Formula & Space group & Method & Result \\
\hline
C9H14GdN3O10 & P-1 & ML-r2SCAN+rVV10 & enthalpy of formation -0.87 eV atom⁻¹ \\
trigonal Sc15CrC8 & P3m1, #156 & ML-r²SCAN & estimated energy band gap 0.00 eV \\